Machine-learning estimates, not calculations

surrogate r2SCAN+rVV10 gives hexagonal Pt₂Ge(112̄1)/trigonal Sc₂C(0001) an ideal work of separation (W_sep) of 4.1 J/m^2. surrogate r2SCAN+rVV10 predicts that hexagonal Mg(0001)/orthorhombic BaBr₂(001) (remark: this method failed a lab check: work of separation) has an ideal work of separation (W_sep) of 0.3 J/m^2. surrogate r2SCAN+rVV10 gives hexagonal TaB₂(0001)/hexagonal Ru(0001) an ideal work of separation (W_sep) of 6 J/m^2. surrogate r2SCAN+rVV10 predicts that cubic La(100)/orthorhombic antiperovskite Sr₃SiO(010) (remark: this method failed a lab check: work of separation) has an ideal work of separation (W_sep) of 1.2 J/m^2. surrogate r2SCAN+rVV10 predicts that I4/mmm Na2HgO2(001) on Fd-3m Si(100) has an ideal work of separation (W_sep) of 0.8 J/m^2. surrogate r2SCAN+rVV10 gives fluorite-type NiSi₂(110)/orthorhombic PtGe₂(010) an ideal work of separation (W_sep) of 1.9 J/m^2. surrogate r2SCAN+rVV10 predicts that trigonal TiTe₂(0001)/chalcopyrite MgGeP₂(110) (remark: this method failed a lab check: work of separation) has an ideal work of separation (W_sep) of 0.3 J/m^2. surrogate r2SCAN+rVV10 gives antiperovskite Ti₃AlN(100)/rhombohedral CsGeI₃(112̄0) (remark: this method failed a lab check: work of separation) an ideal work of separation (W_sep) of 1.7 J/m^2. surrogate r2SCAN+rVV10 predicts that R-3m MoB2(01-12) on P63/mmc LiNbO2(0001) (remark: this method failed a lab check: work of separation) has an ideal work of separation (W_sep) of 1.5 J/m^2. surrogate r2SCAN+rVV10 predicts that Au(111) on Ti2N(110) (anti-rutile structure) (remark: this method has passed no lab check, and failed one on pairs that react) has a separation work of 3.3 J/m^2. surrogate r2SCAN+rVV10 gives hexagonal Ti₂GaC(101̄0)/δ-Ni₂Si(101) an ideal work of separation (W_sep) of 2.6 J/m^2. surrogate r2SCAN+rVV10 predicts that In(101) on MoN-ended MoN(11−20) (δ-MoN structure) (remark: this method has passed no lab check, and failed one on pairs that react) has a separation work of 2 J/m^2. surrogate r2SCAN+rVV10 gives orthorhombic Ru₂Si(001)/hexagonal PtSn(101̄1) an ideal work of separation (W_sep) of 3.2 J/m^2. surrogate r2SCAN+rVV10 gives rock-salt TbAs(100)/cubic LaB₆(111) an ideal work of separation (W_sep) of 1.1 J/m^2. surrogate r2SCAN+rVV10 predicts that cubic BaSe(100)/orthorhombic InBr(010) has an ideal work of separation (W_sep) of 0.5 J/m^2. surrogate r2SCAN+rVV10 gives hexagonal V₂AlC(0001)/cubic LuRh₂(110) an ideal work of separation (W_sep) of 4.8 J/m^2.